crystal; symmetry; functional; Fermi velocity v_F (rms) [×10⁵ m/s]
Ge3 Mg2 Ni3 O1; P-6m2; ML-DFT-r2SCAN; 5.57
Ga8 In1; I4/mmm; ML-DFT-r2SCAN; 14.3
Ga3 Nb2 Pd1; P6_3/mmc; ML-DFT-r2SCAN; 4.60
In2 Pd5 Rh1; R-3m; ML-DFT-r2SCAN; 3.54
Sr3CaTa2W8Au6; Immm; ML-DFT-r2SCAN; 3.56
Ba2 Co1 O6 Sn1; Fm-3m; ML-DFT-r2SCAN; 1.87
As3 Ir1 Ni3 Sr1; C2/m; ML-DFT-r2SCAN; 3.78
Au2 In1 Sr1 Zn1; I-4m2; ML-DFT-r2SCAN; 8.2
Co1 La2 Sc1 Sr1; P4/mmm; ML-DFT-r2SCAN; 2.91
Ba4 Si1 Sn5 Sr1; P-6m2; ML-DFT-r2SCAN; 3.40
As1 Bi1 Fe1; P4/m; ML-DFT-r2SCAN; 3.62
As6 Ir1 Mg1; C2/m; ML-DFT-r2SCAN; 3.51
Ga9 Ru2; Pc; ML-DFT-r2SCAN; 3.66
Sc7Au2Se2; Imm2; ML-DFT-r2SCAN; 2.54
Bi1 Zn1; Cmc2_1; ML-DFT-r2SCAN; 10.2
P2 Sb1 Te2; C2/m; ML-r²SCAN+rVV10; 5.51
Y6Sc26Ga31Cu9; C2/c; ML-DFT-r2SCAN; 2.40
SrSc3In2; Pmc21; ML-DFT-r2SCAN; 1.94
Sb1 Sc1 Ti1; P6_3/mmc; ML-DFT-r2SCAN; 2.26
Sc2Zr3N4; R-3m; ML-DFT-r2SCAN; 3.89
Sn3In3Al2; C2/m; ML-DFT-r2SCAN; 10.7
Ag3 In1 O2 Pt14; R3m; ML-DFT-r2SCAN; 3.68
ordered In0.125Ga0.875Sn2Ir3; P-3m1; ML-DFT-r2SCAN; 6.34
Au1 Th1 Zn1; C2/m; ML-DFT-r2SCAN; 4.28